Estimates for ideal, clean interfaces

- MoO3(100) [Pnma] grown on TaBO4(110) [I4_1/amd]: ML-r²SCAN+rVV10 interfacial work of separation 0.26 J m⁻²
- VN(100) [Fm-3m] grown on RbTbSe2(10-11) [R-3m]: ML-r²SCAN+rVV10 (remark: this method failed a lab check: work of separation) interfacial work of separation 0.43 J m⁻²